Task: estimate the ML-r2SCAN+rVV10 result for orthorhombic C8H4FN3O3 (Cmc2_1).
Answer: estimated least direct gap slope with log volume 0.98 eV

Q: What does ML-r2SCAN+rVV10 with HSE06 band edges give for the Na vacancy in orthorhombic NaTeTl (Pnma) (remark: further charges may be stable)?
A: The transition level below conduction band (0/-1) is 1.42 eV.

Task: estimate the ML-r2SCAN with HSE06's shift result for Si0.72Ge0.28ON0.667 glass (remark: a learned potential made the glass; this method failed a lab check).
Answer: refractive index at 633 nm 1.759

Task: estimate the ML-r2SCAN shifted to the HSE06 gap result for Li3Mg(CO3)(AsO4) (P21).
Answer: birefringence at 589 nm 0.067